Every entry in this file is a machine-learned estimate of what the listed functional would return, not a calculated or measured result. Some random noise has been added.

In the estimated r2SCAN description of a single Bi atom replacing Ge at the interface of Ge(110) with an overlayer of TaC (remark: an idealized interface), the best-site segregation energy (interface minus semiconductor interior) is -1.2 eV.
At the estimated HSE06 level, the interstitial-to-cluster binding energy for the Au interstitial trapped by the dopant-decorated vacancy B4V in germanium (remark: all defects neutral) is about 4.1 eV.
At the estimated r2SCAN level, the interface segregation energy (lowest-energy interface site minus semiconductor bulk site) for an interstitial Zn atom where Be (hcp) meets Ge(110) (remark: an idealized interface) is about -2.0 eV.
In this work, the solute segregation energy (energy with the dopant at its preferred interface site less that with it in the semiconductor) for a single Ga atom replacing Si at the plane of contact between ScB2 and Si(001) (remark: an idealized interface) at the estimated r2SCAN level is -1.1 eV.
The entry for a single N atom replacing As and an extra Na atom between lattice sites in adjacent positions in the zinc-blende BAs lattice (remark: all defects neutral) records the estimated HSE06 pairwise binding energy as about 1.7 eV.
Note that the estimated HSE06 binding energy (energy released when two neutral defects form a neutral pair) for Sc at an interstitial site immediately neighbouring the Si-on-Ga substitution in GaSb is 0.06 eV.
For a dopant-vacancy complex of composition As4V in germanium (remark: all defects neutral), the total vacancy-dopant binding energy at the estimated HSE06 level of theory is 6.4 eV.
For substitutional In on the Si site where Pd2Ge (Fe2P type) meets SiGe(001) (remark: an idealized interface), the bulk-to-interface segregation energy expected from estimated r2SCAN is -1.0 eV.
With exchange and correlation described by estimated HSE06, the neutral-pair binding energy for the nearest-neighbour pair of the Zn_i defect and vanadium at an interstitial site in CeO2 (Fm-3m) is 0.85 eV.
